Machine-learning estimates for known or invented materials (not first-principles results)

compound & space group & theory & estimated minimum vertical gap between the valence and conduction bands [eV] \\
\hline
CaMgH₄ & Cmc2₁ & ML-DFT-r2SCAN & 3.75 \\
K2Hg3Te4 & Cm & ML-r²SCAN+rVV10 & 0.92 \\